Calculated results with some random noise added

[approximate HSE06 hybrid DFT] wurtzite GaN, cadmium–lithium defect pair (Cd(Ga)–Li(i)): (1+/0) defect level above the top of the valence band = 0.07 eV
[approximate r2SCAN meta-GGA] bixbyite Y2O3, interstitial indium diffusion, +3 charge state: 3D migration energy barrier E_m = 1.33 eV
[approximate HSE06 hybrid DFT] β-Ga2O3 (C2/m), beryllium–beryllium defect pair (Be(Ga)–Be(Ga)): (0/1−) defect level above the top of the valence band = 0.8 eV
[approximate HSE06 hybrid DFT] HfO2 (Pca21), titanium–vacancy defect pair (Ti(Hf)–V(Hf)) (remark: Ti_Hf–v_Hf(+2) can rearrange into a lower defect; the host may rearrange around Ti_Hf–v_Hf(+2); Ti_Hf–v_Hf can rearrange into a lower defect; the host may rearrange around Ti_Hf(+2); v_Hf(0) can rearrange into a lower defect; the host may rearrange around v_Hf(0); v_Hf can rearrange into a lower defect): pair binding energy (isolated defects minus complex) for (Ti(Hf)–V(Hf))^2+ from Ti(Hf)^2+ + V(Hf)^0 = 0.48 eV
[approximate HSE06 hybrid DFT] 3C-SiC, vacancy–hydrogen defect pair (V(Si)–H(i)) (remark: v_Si–H_i can rearrange into a lower defect; v_Si can rearrange into a lower defect): pair binding energy (isolated defects minus complex) for (V(Si)–H(i))^0 from V(Si)^1- + H(i)^1+ = 4.01 eV
[approximate r2SCAN meta-GGA] TaN (P-6m2), Mg migration by the vacancy mechanism, WC-type, on Ta's site, paired with a vacancy of Ta: energy barrier for migration within the (0 0 1) plane = 3.32 eV
[approximate HSE06 hybrid DFT] HfZrO4 (Pc), La on Zr's site next to La on Zr's site, an ordered alloy: pair binding energy (isolated defects minus complex) for Fermi energy at the conduction band edge = -0.52 eV
[approximate HSE06 hybrid DFT] diamond (C), boron–carbon defect pair (B(C)–C(i)): pair binding energy (isolated defects minus complex) for neutral pair from neutral constituents = 2.5 eV
[approximate HSE06 hybrid DFT] rutile SnO2, interstitial vanadium diffusion, +4 charge state, unpaired electrons: 1: barrier to migration in the [0 0 1] direction = 1.12 eV
[approximate HSE06 hybrid DFT] sapphire (Al2O3), nitrogen–nitrogen defect pair (N(O)–N(O)): pair binding energy (isolated defects minus complex) for (N(O)–N(O))^1+ from N(O)^0 + N(O)^1+ = 2.14 eV
[approximate HSE06 hybrid DFT] wurtzite BeO, migration of the Ni(Be)–V(Be) pair, -2 charge state, unpaired electrons: 2: energy barrier for migration within the (0 0 1) plane = 1.71 eV
[approximate HSE06 hybrid DFT] beta-Si3N4, vacancy–oxygen defect pair (V(Si)–O(i)) (remark: the host may rearrange around v_Si–O_i(-5); v_Si–O_i(-5) may not be converged; the host may rearrange around v_Si–O_i(-6); v_Si–O_i(-6) may not be converged; v_Si–O_i can rearrange into a lower defect): (5−/6−) defect level above the top of the valence band = 4.34 eV
[approximate HSE06 hybrid DFT] 2H-WSe2, nitrogen–vacancy defect pair (N(Se)–V(W)) (remark: N_Se–v_W(0) is lower with its parts further apart): pair binding energy (isolated defects minus complex) for (N(Se)–V(W))^0 from N(Se)^0 + V(W)^0 = -0.22 eV
[approximate HSE06 hybrid DFT] zinc blende BAs, migration of the Ge(B)–V(B) pair, -2 charge state: 3D migration energy barrier E_m = 4 eV
[approximate HSE06 hybrid DFT] B1 MgO, fluorine–vacancy defect pair (F(O)–V(Mg)): pair binding energy (isolated defects minus complex) for (F(O)–V(Mg))^0 from F(O)^1+ + V(Mg)^1- = 0.97 eV
[approximate HSE06 hybrid DFT] wurtzite AlN (P63mc), S on N's site next to Si on Al's site: pair binding energy (isolated defects minus complex) for Fermi energy at mid-gap = -0.92 eV
[approximate r2SCAN meta-GGA] bulk 2H-WS2, interstitial boron diffusion, -1 charge state: energy barrier for migration within the (0 0 1) plane = 1.27 eV
[approximate r2SCAN meta-GGA] Y3Al5O12 (Ia-3d), C migration by the vacancy mechanism, garnet, on O's site, paired with a vacancy of O, charge 0: 3D migration energy barrier E_m = 3.11 eV
[approximate HSE06 hybrid DFT] diamond cubic Si (Fd-3m), Ga on Si's site next to Sn on Si's site: pair binding energy (isolated defects minus complex) for Fermi energy at the conduction band edge = 0.21 eV
[approximate HSE06 hybrid DFT] bixbyite In2O3 (Ia-3), F on O's site next to N on O's site: (3+/2+) defect level above the top of the valence band = 1.22 eV
[approximate HSE06 hybrid DFT] hexagonal BN, aluminum–carbon defect pair (Al(B)–C(N)): (0/1−) defect level below the bottom of the conduction band = 2.5 eV
[approximate HSE06 hybrid DFT] zinc blende ZnSe (F-43m), aluminum–nitrogen defect pair (Al(Zn)–N(Se)): pair binding energy (isolated defects minus complex) for (Al(Zn)–N(Se))^0 from Al(Zn)^1+ + N(Se)^1- = 0.88 eV
[approximate r2SCAN meta-GGA] rutile TiO2, interstitial manganese diffusion, +3 charge state, unpaired electrons: 4: barrier to migration in the [0 0 1] direction = 0.54 eV
[approximate HSE06 hybrid DFT] baddeleyite (ZrO2), carbon–silicon defect pair (C(O)–Si(Zr)) (remark: the host may rearrange around C_O–Si_Zr(+6); C_O–Si_Zr(+6) may not be converged; C_O(+6) may not be converged): pair binding energy (isolated defects minus complex) for (C(O)–Si(Zr))^6+ from C(O)^6+ + Si(Zr)^0 = 1.98 eV
[approximate HSE06 hybrid DFT] Si2N2O (Cmc21), carbon–vacancy defect pair (C(N)–V(N)) (remark: C_N–v_N can rearrange into a lower defect; v_N can rearrange into a lower defect): pair binding energy (isolated defects minus complex) for (C(N)–V(N))^2- from C(N)^1- + V(N)^1- = 0.05 eV
[approximate HSE06 hybrid DFT] α-quartz SiO2 (P3221), vacancy on the oxygen sublattice (V(O)): (0/1−) defect level below the bottom of the conduction band = -0.15 eV
[approximate HSE06 hybrid DFT] antiferrodistortive SrTiO3, scandium–scandium defect pair (Sc(Ti)–Sc(Ti)) (remark: sensitive to the host's soft mode; the perfect host can distort, which the reference lacks): (0/2−) defect level above the top of the valence band = 0.94 eV
[approximate HSE06 hybrid DFT] cubic Sc2O3 (Ia-3), Al on Sc's site next to Al on Sc's site: (0/1−) defect level below the bottom of the conduction band = -0.34 eV
[approximate r2SCAN meta-GGA] Co (P63/mmc), Ru migration by the vacancy mechanism, hcp, on Co's site, paired with a vacancy of Co: 3D migration energy barrier E_m = 0.24 eV
[approximate HSE06 hybrid DFT] CuAu-I ordered In0.5Ga0.5As, sulfur–vacancy defect pair (S(As)–V(As)), an ordered alloy: pair binding energy (isolated defects minus complex) for (S(As)–V(As))^0 from S(As)^1+ + V(As)^1+ + 2 e⁻ = 0.43 eV
[approximate HSE06 hybrid DFT] zinc blende InP (F-43m), selenium–vacancy defect pair (Se(P)–V(P)): pair binding energy (isolated defects minus complex) for (Se(P)–V(P))^2+ from Se(P)^1+ + V(P)^1+ = -0.03 eV
[approximate HSE06 hybrid DFT] 2H-MoS2, vacancy–vacancy defect pair (V(S)–V(S)): pair binding energy (isolated defects minus complex) for Fermi energy at mid-gap = -0.05 eV